Surrogate-model predictions

formula  case  functional  result
4H-silicon carbide  migration of the Bi_C–V_C pair, +1 charge state  surrogate r2SCAN  migration barrier 6.15 eV
m-hafnium oxide  Ag-Si pair (Ag_Hf–Si_Hf)  estimated HSE06  binding energy ((Ag_Hf-Si_Hf)⁰ from Ag_Hf⁰ + Si_Hf⁰, energy cost of separating the pair) 1.13 eV